Machine-learning estimates, not calculations

1. wurtzite GaN, O on the N sublattice in the first coordination shell of Te occupying one N site: estimated HSE06 defect-pair binding energy for O_N(+1) + Te_N(+1) → O_N–Te_N(+2) -0.26 eV
2. α-quartz SiO2 (P3221), single Cu interstitial immediately neighbouring substitutional As on the Si site: ML-estimated HSE06 charge-conserving binding energy for As_Si(-1) + Cu_i(-1) → As_Si–Cu_i(-2) 0.26 eV
3. BeO, Ta interstitial in the 0 charge state, wurtzite: ML-predicted r2SCAN kinetic barrier to long-range diffusion 1.73 eV
4. Si2N2O, diffusing C interstitials [0], orthorhombic: estimated HSE06 migration barrier 1.95 eV